crystal  method  remark  density [g cm⁻³]
amorphous Ge0.11Si0.36Te0.53  ML-r2SCAN+rVV10  a learned potential made the glass  4.39
amorphous As0.2Se0.72S0.08  ML-r2SCAN+rVV10  a learned potential made the glass  4.14
amorphous Ti0.73Ta0.24Si0.03O2.12  ML-r2SCAN+rVV10  a learned potential made the glass  5.02
Al0.63Ti0.29Zr0.08 glass  ML-r2SCAN  a learned potential made the glass  3.94
amorphous Sr0.77Si0.23O1.23  ML-r2SCAN+rVV10  a learned potential made the glass  4.21
amorphous Si0.49B0.28Zr0.23O1.86  ML-r2SCAN+rVV10  a learned potential made the glass  2.84
amorphous Sn63Ga27Al10 oxide  ML-r2SCAN+rVV10  a learned potential made the glass  6.07
amorphous hafnium zirconium silicon oxynitride (Zr/(Hf+Zr+Si) = 0.24, Si/(Hf+Zr+Si) = 0.21, N/(N+O) = 0.37)  ML-r2SCAN+rVV10  a learned potential made the glass  7.51
amorphous S60Mg21W11Ga8 oxide  ML-r2SCAN+rVV10  a learned potential made the glass  3.41
amorphous Ti40Zr28Ba21Nb11 oxide  ML-r2SCAN+rVV10  a learned potential made the glass  4.78
amorphous silicon magnesium oxynitride (Mg/(Si+Mg) = 0.4, N/(N+O) = 0.83)  ML-r2SCAN+rVV10  a learned potential made the glass  2.95
amorphous Ge0.32Te0.31Se0.37  ML-r2SCAN+rVV10  a learned potential made the glass  4.78